A fitted model's guesses for real and hypothetical materials

When the (211) surface of YCo4Au (P-43m) is calculated with ML-r2SCAN, the work function is 3.9 eV.